Surrogate-model predictions

Q: What does surrogate r²SCAN+rVV10 give for rhodium(111)/MoSi-terminated A15-structured trimolybdenum silicide (001) (remark: this method has passed no lab check, and failed one on pairs that react)?
A: The interface separation energy is 4.86 J/m².

Task: estimate the surrogate r²SCAN+rVV10 result for nickel(111)/rock salt-structured lithium fluoride (110) (remark: this method failed a lab check: a work of adhesion's change between two substrates).
Answer: interface separation energy 0.65 J/m²

Q: What does surrogate r²SCAN+rVV10 give for a hexagonal scandium oxysulfide (0001)/β-YSF(0001) junction?
A: The work of separation per unit area is 0.82 J/m².

Q: What does surrogate r²SCAN+rVV10 give for a kagome CoSn(0001)/orthorhombic molybdenum diphosphide (010) junction?
A: The work of separation per unit area is 2.67 J/m².

Task: estimate the surrogate r²SCAN+rVV10 result for an orthorhombic zirconium monosilicide (001)/tetragonal pentatungsten trisilicide (100) junction.
Answer: work of separation per unit area 2.43 J/m²

Task: estimate the surrogate r²SCAN+rVV10 result for Ca(111) on Ga2O3(100) (β-gallia structure) (remark: this method failed a lab check: a work of adhesion's change between two substrates).
Answer: interface separation energy 1.31 J/m²

Q: What does surrogate r²SCAN+rVV10 give for a 1T-PdTe₂(0001)/CsCl-type HoHg(110) junction?
A: The work of separation per unit area is 1.92 J/m².

Task: estimate the surrogate r²SCAN+rVV10 result for a hexagonal tungsten carbide (101̄1)/trigonal Ti₃O(101̄1) junction.
Answer: work of separation per unit area 4.68 J/m²

Task: estimate the surrogate r²SCAN+rVV10 result for an orthorhombic barium iodide (101)/tetragonal InGaAs₂(100) [zincblende (110)] junction.
Answer: work of separation per unit area 0.39 J/m²

Task: estimate the surrogate r²SCAN+rVV10 result for a fcc nickel(100)/rhombohedral RbHoSe₂(101̄4) junction (remark: this method failed a lab check: work of separation).
Answer: work of separation per unit area 1.5 J/m²

Q: What does surrogate r²SCAN+rVV10 give for a cubic iridium(100)/orthorhombic strontium stannate (010) junction (remark: this method failed a lab check: work of separation)?
A: The work of separation per unit area is 2.3 J/m².

Task: estimate the surrogate r²SCAN+rVV10 result for CuPd(110) on CaO(001) (rock salt structure) (remark: this method failed a lab check: a work of adhesion's change between two substrates).
Answer: interface separation energy 1.11 J/m²